glassy Si–La–O (27 at.% Si, 7.6 at.% La and 65.4 at.% O) by ML-DFT-r2SCAN (remark: a learned potential made the glass) -> formation energy -3.09 eV/atom
amorphous S88Mg12 oxide by ML-DFT-r2SCAN (remark: a learned potential made the glass) -> formation energy -2.09 eV/atom
glassy Si–Mg–O–N (33.8 at.% Si, 5.1 at.% Mg, 37.9 at.% O and 23.2 at.% N) by ML-DFT-r2SCAN (remark: a learned potential made the glass) -> formation energy -2.11 eV/atom
glassy AsSe (atomic ratio As:Se = 16:84) by ML-r2SCAN+D3 (remark: a learned potential made the glass) -> formation energy 0.05 eV/atom
amorphous S88Ti12 oxynitride with 40% N by ML-DFT-r2SCAN (remark: a learned potential made the glass) -> formation energy -1.43 eV/atom
glassy Si–La–Ta–O–N (17.2 at.% Si, 10.2 at.% La, 9.1 at.% Ta, 45 at.% O and 18.4 at.% N) by ML-DFT-r2SCAN (remark: a learned potential made the glass) -> formation energy -2.57 eV/atom
amorphous As29Te62S9 by ML-r2SCAN+D3 (remark: a learned potential made the glass) -> formation energy 0.10 eV/atom
glassy Al–Si–Y–O (13.9 at.% Al, 12.4 at.% Si, 11.3 at.% Y and 62.5 at.% O) by ML-DFT-r2SCAN (remark: a learned potential made the glass) -> formation energy -3.27 eV/atom